Estimates, from a fitted model

Columns: ML-estimated bandgap [eV]; ML-estimated melting point T_m [K]; ML-estimated formation enthalpy [eV per atom]; ML-estimated Debye temperature Θ_D [K]
Ga0.58In0.42P 2.02 1353 -0.45 366
TmO12 2.26 437 -0.50 244
Al0.3In0.7CuO2 2.33 1765 -1.7 407
ZnSO3 5.38 878 -1.5 363
SrNb2V1.95Cr0.05O11 1.97 1567 -2.8 401
Cr2V2IO9 2.05 1450 -2.1 409
SnZr0.7Ti0.3S3 1.17 1187 -1.2 246
Bi2WI2O11 3.14 983 -1.1 237
Sc0.08Y0.92FO 6.81 2211 -4.3 479
TbSO 2.43 1880 -2.9 347
Ag2Sr3(P2O7)2 (P2_12_12_1, no. 19) 4.36 1297 -2.6 364
KGdMo2O4.8S3.2 2.41 1156 -1.9 240
Sr2Zn2SiN4 2.78 1765 -0.9 441
Ta1.2Nb1.8Br8 0.68 834 -1.0 149
ZnK8Se13 1.62 725 -0.9 182
Si0.25Ge0.75C 2.69 2000 0.02 783
AsClF8 4.62 238 -1.5 176
BaZnSeO 3.33 1479 -2.0 252
Rb6Ba3P2S11 3.42 1193 -1.5 188
YbZnAsO 1.28 1738 -1.8 268
Rb12Hg3BCl21 3.86 667 -1.8 125
KLuSe2 3.28 1741 -1.9 232
NaSrCS3F 4.02 968 -1.6 268
CsSb2 (C2/m, no. 12) 0.69 921 -0.41 128
Er2PbS4 1.99 1706 -1.8 240
Cs6SeI4 3.92 905 -1.7 116
ScGa0.06Al0.94O3 6.43 2062 -3.7 791
Al0.7Cl3Ga0.3H3N 5.97 444 -1.1 224
MgGeP2 2.08 1318 -0.41 400
Li6Na2CdW4O17 4.29 1081 -2.3 356
K2Al0.3In2.7AgSe6 1.82 1018 -0.9 167
IBr3 1.80 340 -0.16 111